Learned estimates of DFT results for real and hypothetical materials

compound, space group, system, theory, remark, result
InLi₄SrBa₂Ge₃, P4mm, (100) surface, ML-r²SCAN, -, E_vac − EF 2.89 eV
Cd₂Zn₂TeS₃, C2, "Ho replacing Cd, in the growth that favours it most", ML-r2SCAN+rVV10 with HSE06 band edges, further charges may be stable, E_form (EF at midgap) 0.85 eV
TlLi₃Cl₄, I4̄2m, -, ML-HSE, -, predicted VBM–CBM gap 4.86 eV
Au₃La₂₀Cs₂Se₁₅, P3m1, -, ML-HSE, -, predicted VBM–CBM gap 0.00 eV
orthorhombic ScAlN₂(010) [wurtzite (10-10)] on top of cubic YAG(110), -, -, ML-r2SCAN+rVV10, this method failed a lab check, ideal work of separation 2.41 J m⁻²
"largely disordered LuNb/hafnium oxide, with 4.5 interfacial O atoms per nm²", -, -, ML-r²SCAN, a learned potential made the glass, work of separation W_sep without relaxation 4.07 J m⁻²
VSCl, Pmmn, (001) surface, ML-r2SCAN+rVV10, -, surface energy 0.13 J m⁻²
amorphous hafnium tellurium tin oxide (Hf₀.₅₉Te₀.₃₁Sn₀.₁O₂), -, -, ML-r2SCAN+rVV10, a learned potential made the glass, density (d) 7.57 g/cm³
YGdO₃, Pnma, -, ML-HSE, -, high-frequency dielectric constant ε∞ 3.93
Ca8La2As3N3, R-3m, -, ML-r²SCAN, -, predicted VBM–CBM gap 0.00 eV
amorphous silicon aluminum barium oxide (Si₀.₉Al₀.₀₆Ba₀.₀₄O₁.₉₃), -, -, ML-r2SCAN+rVV10, a learned potential made the glass, density (d) 2.39 g/cm³
amorphous SiO2/HfO2 with an oxide layer of 50% Sr and 50% Nb, -, -, ML-r²SCAN, a learned potential made the glass; this method failed a lab check; the HfO2 is largely crystalline, Vth change -0.661 V
Pd₄MnSr₂As₃, P4̄m2, -, ML-r²SCAN, -, resistivity ρ at 300 K 66 μΩ-cm
MgBe2Zn3S6, Cmc21, temperature: 300, ML-r2SCAN+rVV10, -, "average lattice thermal conductivity κL at 300 K without isotope scattering (Boltzmann transport equation, r2SCAN) 14.8 W/m-K"
Ru₅Pd₁₀Fe₃V₁₈, P4/mmm, -, ML-r²SCAN, -, elastic shear modulus 78 GPa
sodium(110) deposited on wurtzite-structured gallium nitride (101̄0), -, -, ML-r2SCAN+rVV10 with HSE06 band edges, -, electron Schottky barrier 1.00 eV
SnCuNi, F4̄3m, "Sn and Cu on each other's sites, charge: 0", ML-r²SCAN, -, ΔE for site exchange of a nearby atom pair 1.44 eV
orthorhombic titanium digermanide (111)/rhombohedral copper aluminum oxide (011̄2) interface, -, -, ML-r2SCAN+rVV10 with HSE06 band edges, this method failed a lab check, electron Schottky barrier 1.71 eV
interface between tungsten monoboride and aluminum arsenide (001), -, -, ML-r2SCAN with HSE06 band edges, this method failed a lab check, electron Schottky barrier 0.93 eV
Ag₂TlBS₄, I4̄, -, ML-r2SCAN+rVV10, -, bulk modulus 72 GPa
Mg₃Si₂Te₆, P3̄1c, -, ML-r2SCAN and r2SCAN+rVV10, -, high-frequency dielectric constant ε∞ 8.00
Pd₉Cu₆Sc₅S₂₀, Pm3̄n, (111) surface, ML-r²SCAN, -, E_vac − EF 5.17 eV
TaBiO₄, Aem2, -, ML-r²SCAN, without LO-TO splitting, highest phonon wavenumber at q = 0 (without LO–TO splitting) 886 cm-1
Pu₂O₂F₇, Cmmm, -, ML-r2SCAN+rVV10, -, predicted VBM–CBM gap 0.00 eV